Estimated by a model fitted to DFT

Q: What does ML-estimated r²SCAN+rVV10 give for the hexagonal Ta4AlC3 (0001)/L12 ThRh3 (111) interface?
A: The work of separation is 4.57 J/m².

Q: What does ML-estimated r²SCAN+rVV10 give for Pm-3m Pd3Sn(111) on I4/mmm NbPd3(112)?
A: The work of separation is 3.72 J/m².

Task: estimate the ML-estimated r²SCAN+rVV10 result for the hexagonal PtSn (10-10)/monoclinic ZrTe3 (001) interface.
Answer: work of separation 0.63 J/m²

Task: estimate the ML-estimated r²SCAN+rVV10 result for the rhombohedral Ni3C (01-12)/hexagonal Tb (10-11) interface.
Answer: work of separation 4 J/m²

Q: What does ML-estimated r²SCAN+rVV10 give for the cubic AlP (100)/orthorhombic Y3TaO7 (010) interface?
A: The work of separation is 1.63 J/m².

Task: estimate the ML-estimated r²SCAN+rVV10 result for the IrO2 (101)/Re (0001) interface (remark: this method has passed no lab check, and failed one on pairs that react).
Answer: work of separation 3.98 J/m²

Task: estimate the ML-estimated r²SCAN+rVV10 result for the rhombohedral Pt3Te4 (0001)/AlB2-type YSi2 (11-20) interface.
Answer: work of separation 0.8 J/m²

Task: estimate the ML-estimated r²SCAN+rVV10 result for the orthorhombic NiGe (001)/tetragonal NiSi3P4 (100) interface (remark: this method failed a lab check: work of separation).
Answer: work of separation 2.02 J/m²